Machine-learning estimates, not calculations

## Ta2B(001) (I4/mcm) with a V3B4(001) (Immm) overlayer
ML-r2SCAN+rVV10 results
work of separation per unit area: 6.16 J/m2

## ScGe2(021) (Cmcm) with a NdCd(110) (Pm-3m) overlayer
ML-r2SCAN+rVV10 results
work of separation per unit area: 2.19 J/m2

## P42/mnm RuO2(101) on P6/mmm ThIr5(10-10)
ML-r2SCAN+rVV10 results
work of separation per unit area: 3.73 J/m2

## P63/mmc Zr3Al3C5(0001) on Cmcm YGe3(001)
ML-r2SCAN+rVV10 results
work of separation per unit area: 2.15 J/m2

## SiO2(001) (I-42d) with a CoSi(100) (P213) overlayer
ML-r2SCAN+rVV10 results
remark: this method failed a lab check: work of separation
work of separation per unit area: 1.54 J/m2

## MgSe2(110) (Pa-3) with a PbTe(110) (Fm-3m) overlayer
ML-r2SCAN+rVV10 results
work of separation per unit area: 0.8 J/m2

## Cu2MgSiS4(110) (Pmn21) with a TaB(010) (Cmcm) overlayer
ML-r2SCAN+rVV10 results
remark: this method failed a lab check: work of separation
work of separation per unit area: 2.14 J/m2

## WSi2(001) (I4/mmm) with a Cr5B3(112) (I4/mcm) overlayer
ML-r2SCAN+rVV10 results
work of separation per unit area: 4.55 J/m2

## HoS(100) (Fm-3m) with an In(001) (I4/mmm) overlayer
ML-r2SCAN+rVV10 results
work of separation per unit area: 1.08 J/m2

## Ta2C(0001) (P-3m1) with an IrO2(110) (P42/mnm) overlayer
ML-r2SCAN+rVV10 results
work of separation per unit area: 5.02 J/m2

## AlGaN2(100) (Pmc21) [wurtzite (11-20)] with a LaTaO4(100) (P21/c) overlayer
ML-r2SCAN+rVV10 results
work of separation per unit area: 1.44 J/m2

## NbIr3(100) (Pm-3m) with an In(101) (I4/mmm) overlayer
ML-r2SCAN+rVV10 results
work of separation per unit area: 3.75 J/m2

## SrTl(100) (Pm-3m) with a Ni3S2(10-11) (R32) overlayer
ML-r2SCAN+rVV10 results
work of separation per unit area: 2.12 J/m2

## Co2FeAl(111) (Fm-3m) with a FeCo(110) (Pm-3m) overlayer
ML-r2SCAN+rVV10 results
work of separation per unit area: 4.55 J/m2

## Ba2PCl(10-14) (R-3m) with a MnPd(001) (P4/mmm) overlayer
ML-r2SCAN+rVV10 results
remark: this method failed a lab check: work of separation
work of separation per unit area: 1.24 J/m2

## CoSi2(110) (Fm-3m) with a Ti3InN(110) (Pm-3m) overlayer
ML-r2SCAN+rVV10 results
work of separation per unit area: 4.07 J/m2

## Sc3InN(100) (Pm-3m) with a TaB2(0001) (P6/mmm) overlayer
ML-r2SCAN+rVV10 results
work of separation per unit area: 3.8 J/m2

## K2Se(111) (Fm-3m) with a TaGe2(10-11) (P6222) overlayer
ML-r2SCAN+rVV10 results
remark: this method failed a lab check: work of separation
work of separation per unit area: 0.5 J/m2

## TmAu(111) (Pm-3m) with a MgB2(10-11) (P6/mmm) overlayer
ML-r2SCAN+rVV10 results
work of separation per unit area: 2.4 J/m2

## NbAu2(10-11) (P6/mmm) with a Pd7Se4(110) (P21212) overlayer
ML-r2SCAN+rVV10 results
work of separation per unit area: 2.77 J/m2

## P4/nmm PaAs2(001) on Pm-3m ZrRh3(110)
ML-r2SCAN+rVV10 results
work of separation per unit area: 3.77 J/m2

## Pm-3m AuZn(110) on Pnnm OsAs2(010)
ML-r2SCAN+rVV10 results
remark: this method failed a lab check: work of separation
work of separation per unit area: 1.7 J/m2

## Er(10-10) (P63/mmc) with a NiSb(10-11) (P63/mmc) overlayer
ML-r2SCAN+rVV10 results
work of separation per unit area: 3.41 J/m2

## Na2S(110) (Fm-3m) with a K2S(111) (Fm-3m) overlayer
ML-r2SCAN+rVV10 results
work of separation per unit area: 0.38 J/m2

## SrMg(111) (Pm-3m) with a Ta2C(0001) (P-3m1) overlayer
ML-r2SCAN+rVV10 results
work of separation per unit area: 2.66 J/m2

## Ga2AsP(001) (P-4m2) [zincblende (100)] with a LiCl(100) (Fm-3m) overlayer
ML-r2SCAN+rVV10 results
work of separation per unit area: 0.31 J/m2

## CaMg2As2(10-11) (P-3m1) with a Pt(111) (Fm-3m) overlayer
ML-r2SCAN+rVV10 results
remark: this method failed a lab check: work of separation
work of separation per unit area: 1.92 J/m2

## Ga2O3(10-11) (R-3c) with a GdAlO3(110) (Pnma) overlayer
ML-r2SCAN+rVV10 results
work of separation per unit area: 2.24 J/m2

## ZnGa2Te4(100) (I-4) with a LaPd3(100) (Pm-3m) overlayer
ML-r2SCAN+rVV10 results
remark: this method failed a lab check: work of separation
work of separation per unit area: 1.89 J/m2

## Sb(0001) (R-3m) with a NbSb2(20-1) (C2/m) overlayer
ML-r2SCAN+rVV10 results
work of separation per unit area: 0.58 J/m2

## NaLuS2(0001) (R-3m) with a HoS(100) (Fm-3m) overlayer
ML-r2SCAN+rVV10 results
remark: this method failed a lab check: work of separation
work of separation per unit area: 0.55 J/m2

## AuSn4(010) (Ccce) with a LaSn3(100) (Pm-3m) overlayer
ML-r2SCAN+rVV10 results
work of separation per unit area: 1.47 J/m2